Mg₅Ge₂N₆ (space group No. 15), N self-interstitial (Nᵢ) by ML-HSE06 hybrid DFT (remark: further charges may be stable) => (-/0) level relative to the valence band maximum 2.11 eV
SiLaOxNy glass (Si:La = 53:47, O:N = 68:32) by an ML model of a learned potential => density 4.74 g/cm3
CaLaInTe₅P₂ (space group No. 112) by ML-r2SCAN and r2SCAN+rVV10 => static dielectric constant ε0 20.3
Sr3La2UO9 (space group P-3m1) by ML-r2SCAN meta-GGA => effective hole mass 2.13 m₀